Machine-learning estimates, not calculations

With surrogate HSE06, we obtain for a pair made of C on the Si site and the Fe interstitial in quartz (silica) [P3_221] a binding energy (positive if they attract) (C_Si(0) + Fe_i(0) → C_Si–Fe_i(0)) of 0.87 eV.
With estimated HSE06, we obtain for a pair made of Ga on the In site and S on the P site in indium phosphide a binding energy (positive if they attract) (Fermi level at the valence band's top) of -0.03 eV.
With surrogate HSE06, we obtain for a pair made of the Mn interstitial and the Mn interstitial in magnesium oxide a binding energy (positive if they attract) (Mn_i(+1) + Mn_i(+1) → Mn_i–Mn_i(+2)) of 0.64 eV.
Calculations on a pair made of Si on the Zn site and the Cr interstitial in zinc-blende ZnS with surrogate HSE06 yield a binding energy (positive if they attract) (Si_Zn(0) + Cr_i(0) → Si_Zn–Cr_i(0)) of 1.05 eV.
With estimated HSE06, we obtain for a pair made of Al on the Ga site and Se on the As site in gallium arsenide a binding energy (positive if they attract) (Al_Ga(0) + Se_As(+1) → Al_Ga–Se_As(+1)) of 0.03 eV.
Calculations on La on Hf's site next to Mn on Zr's site in HfZrO4 [Pc] (an ordered alloy) with ML-HSE06 yield a binding energy (positive if they attract) (La_Hf(-1) + Mn_Zr(0) → La_Hf–Mn_Zr(-1)) of 0.22 eV.
With ML-estimated HSE06, we obtain for Ga on O's site next to interstitial C in bixbyite In2O3 [Ia-3] a binding energy (positive if they attract) (between neutral defects) of 2.2 eV.
Calculations on a pair made of a Hf vacancy and the Ni interstitial in monoclinic hafnium oxide [P2_1/c] with ML-estimated HSE06 yield a binding energy (positive if they attract) (Fermi level at the host's own trapped hole's level) of 0.98 eV.
With estimated HSE06, we obtain for a pair made of Sn on the W site and Sr on the W site in tungstenite (tungsten disulfide) [P6_3/mmc] a binding energy (positive if they attract) (Fermi level at the conduction band's bottom) of -1.2 eV.
Calculations on a pair made of Ag on the Ge site and As on the Ge site in argutite (germanium dioxide) with ML-estimated HSE06 yield a binding energy (positive if they attract) (between neutral defects) of 3.56 eV.
With ML-predicted HSE06, we obtain for a pair made of an Al vacancy and the Cl interstitial in aluminum nitride a binding energy (positive if they attract) (Fermi level at the valence band's top) of 2.16 eV.
Calculations on a pair made of Zr on the Al site and the F interstitial in aluminum arsenide with ML-estimated HSE06 yield a binding energy (positive if they attract) (Zr_Al(+1) + F_i(+1) → Zr_Al–F_i(+2)) of 0.04 eV.
With ML-predicted HSE06, we obtain for a pair made of Se on the O site and an O vacancy in rutile tin dioxide a binding energy (positive if they attract) (Se_O(+2) + v_O(+2) → Se_O–v_O(+4)) of -0.5 eV.
Calculations on a pair made of the Cl interstitial and the Cr interstitial in monoclinic zirconia with ML-predicted HSE06 yield a binding energy (positive if they attract) (Cl_i(-1) + Cr_i(+1) → Cl_i–Cr_i(0)) of 0.71 eV.
With ML-HSE06, we obtain for Ca on Mo's site next to Ge on Mo's site in 2H-MoS2 [P63/mmc] a binding energy (positive if they attract) (Ca_Mo(-1) + Ge_Mo(-1) → Ca_Mo–Ge_Mo(-2)) of 0.46 eV.
Calculations on a pair made of Pd on the C site and the H interstitial in 4H-silicon carbide with ML-predicted HSE06 yield a binding energy (positive if they attract) (Pd_C(0) + H_i(-1) → Pd_C–H_i(-1)) of 1.47 eV.